# Values estimated by a neural network (not calculations)

| crystal | space group | theory | largest harvesting figure [GPa] |
|---|---|---|---|
| cubic Cr$_{4}$InNiS$_{8}$ | F$\bar{4}$3m | ML-r2SCAN | 0.10 |